Properties predicted by machine learning (not calculations).

With ML-r2SCAN, we obtain for FrCsNp3O17 (space group P-1, #2) (remark: without LO-TO splitting) a highest zone-center phonon frequency of 1158 cm-1.
Calculations on the (0001) facet of Nb3Sn3Te8 (space group P-62m, #189) with ML-r2SCAN yield a work function of 4.62 eV.